Machine-learning estimates, not calculations

Crystal & Space group & Case & Method & Remark & +1/0 transition level relative to the CBM (downward) [eV] \\
\hline
monoclinic HfO2 & P21/c & nearest-neighbor pair of Y substituting for Hf and substitutional In on the Hf sublattice & surrogate HSE06 & shallow levels aren't counted & 5.41 \\